Machine-learning estimates, not calculations

Calculations on Ni2Si (001) with a TiTe2 (0001) overlayer with ML-r2SCAN+rVV10 yield a work of separation of 1.17 J/m².
Calculations on the interface between Co (0001) and NbSi2 (11−21) with ML-r2SCAN+rVV10 (remark: this method has passed no lab check, and failed one on pairs that react) yield a work of separation of 4.14 J/m².